Machine-learning estimates, not calculations

Task: estimate the ML-HSE result for Ta on Al's site next to Y on Al's site in alpha-Al2O3 in R-3c (remark: shallow levels aren't counted).
Answer: (1+/0) level relative to the valence band maximum 5.69 eV

Task: estimate the ML-predicted HSE result for Cd at the Hf position adjacent to La at the Hf position in monoclinic HfO2.
Answer: complex binding energy (Cd_Hf^0 + La_Hf^0 -> (Cd_Hf-La_Hf)^0, energy cost of separating the pair) 1.1 eV

Task: estimate the ML-estimated r²SCAN result for Hf hopping between interstitial positions in tetragonal O2Zr (charge state +2).
Answer: migration barrier 2.17 eV

Task: estimate the ML-HSE result for F at the O position adjacent to Si at the O position in beta-Ga2O3 (remark: shallow levels aren't counted).
Answer: (5+/3+) level relative to the valence band maximum 1.86 eV

Q: What does estimated HSE give for B at the Si position adjacent to Sn at the C position in 4H-CSi?
A: The complex binding energy (Fermi level at the conduction band minimum, energy cost of separating the pair) is 1.32 eV.

Task: estimate the surrogate HSE result for Ba on Y's site next to Zn on Y's site in cubic Y2O3 in Ia-3 (remark: shallow levels aren't counted).
Answer: acceptor ionization energy (0/1−) 1.32 eV

Task: estimate the ML-HSE result for substitutional Be adjacent to substitutional In in diamond (C) (remark: shallow levels aren't counted).
Answer: donor ionization energy (1+/0) 4.68 eV

Q: What does estimated HSE give for N at the O position adjacent to S at the O position in bixbyite In2O3 in No. 206?
A: The complex binding energy (N_O^1+ + S_O^2+ -> (N_O-S_O)^3+, energy cost of separating the pair) is 1.53 eV.

Q: What does estimated HSE give for Hf at the Si position adjacent to Sr at the Si position in alpha-quartz O2Si?
A: The complex binding energy (Hf_Si^0 + Sr_Si^1+ -> (Hf_Si-Sr_Si)^1+, energy cost of separating the pair) is 0.82 eV.

Task: estimate the ML-HSE result for F at the As position adjacent to S at the As position in ZB AsGa.
Answer: complex binding energy (F_As^0 + S_As^1+ -> (F_As-S_As)^1+, energy cost of separating the pair) 0.54 eV

Task: estimate the estimated HSE result for Li at the Zn position adjacent to interstitial Ni in zinc blende SeZn in No. 216 (remark: shallow levels aren't counted).
Answer: (1+/0) level relative to the valence band maximum 0.89 eV

Q: What does surrogate HSE give for Hf at the Si position adjacent to a Si-site vacancy in zircon-type O4SiZr (remark: shallow levels aren't counted)?
A: The (1−/4−) level relative to the valence band maximum is 3.01 eV.